These calculated values have been blurred a little, so none is exact.

The shift of the electron barrier that approximate r2SCAN (VASP, relaxed) assigns to P for Si in the film (site 4, with 6 Ni as neighbours) at a contact of amorphous Ni0.50Si0.50 on Si, sample 2 is about 0.0 eV.
Note on the (Si_C–N_i) defect complex in 4H-SiC (remark: Si_C–N_i(0) is lower with its parts further apart; Si_C–N_i can rearrange into a lower defect): metastable transition level below conduction band (0/-1) with approximate HSE06 hybrid DFT is about 0.94 eV.
This section concerns the (F_O–F_O) defect complex in ZrSiO4 (I41/amd, #141) (remark: the host may rearrange around F_O(-1)), whose binding energy (positive if they attract) (F_O(-1) + F_O(-1) → F_O–F_O(-2)) in approximate HSE06 hybrid DFT is -0.62 eV.
The electron barrier obtained with approximate r2SCAN+rVV10 with HSE06 band edges for a Ni (111) contact to ML MoS2 (remark: this method failed a lab check: a barrier's change between two contacts, against spectra) is about 0.26 eV.
Entry for the (Al_Si–H_i) defect complex in ZrSiO4 (I41/amd, #141): approximate HSE06 hybrid DFT binding energy (positive if they attract) (between neutral defects) = 6.18 eV.
In the approximate r2SCAN meta-GGA description of the (B_Si–C_O) defect complex in alpha-quartz SiO2, the binding energy (positive if they attract) (B_Si(0) + C_O(0) → B_Si–C_O(0)) is about 3.2 eV.
Note on the arsenene/ZrNI vdW heterojunction (remark: this method failed a lab check: barrier for holes): hole barrier from the lower sheet into the upper with approximate r2SCAN+rVV10 with HSE06 band edges is about 0.27 eV.
Approximate r2SCAN meta-GGA puts the transition level above valence band (+2/+1) for an O_i center in monoclinic HfO2 at -0.63 eV.
We report the approximate dielectric-dependent hybrid+SOC electron barrier from the first layer into the second for the β-Al0.75In0.5Ga0.75O3/β-Ga2O3 interface, (001) orientation, at the in-plane lattice constant of β-Ga2O3 as -0.25 eV.
Next is Cu_i at the Ge/Si(001) heterointerface (0.84×10¹⁴ atoms/cm²) (remark: another sort of site lies lower), where approximate r2SCAN meta-GGA puts the segregation energy (from the interior of Ge) at about -0.56 eV.
The short answer is that the approximate r2SCAN meta-GGA migration barrier (along [0 0 1]) for Al_i diffusion in ZrSiO4 (I41/amd, #141, zircon-type, 3+ charge state) is about 0.31 eV.
In the approximate HSE06 hybrid DFT description of the (Ta_Hf–N_i) defect complex in monoclinic HfO2 (P21/c, #14) (remark: Ta_Hf–N_i(-2) can rearrange into a lower defect; Ta_Hf–N_i can rearrange into a lower defect), the metastable transition level below conduction band (-1/-2) is about 2.9 eV.
Approximate r2SCAN meta-GGA migration barrier (within the (0 0 1) plane) for Zn_i diffusion in SiC (P63mc, #186, 4H, 2+ charge state): 1.19 eV.
The predicted segregation energy (from the interior of Si) for the Cu interstitial at the interface between the Si layer and the underlying Si0.75Ge0.25(001) (1.66×10¹⁴ atoms/cm²) (remark: the alloy is an ordered stand-in), using approximate HSE06 hybrid DFT, is about 0.00 eV.
Modelling F on C's site next to Si on C's site in 4H-SiC (P63mc) with approximate HSE06 hybrid DFT, one finds that the binding energy (positive if they attract) (between neutral defects) is 1.59 eV.
